# Approximate values from a learned model (not first-principles results)

| Compound | Space group | Method | IP [eV] |
|---|---|---|---|
| (210)-oriented Rb2CrCl5·H2O surface | Pnma, No. 62 | ML-r2SCAN+U | 6.45 |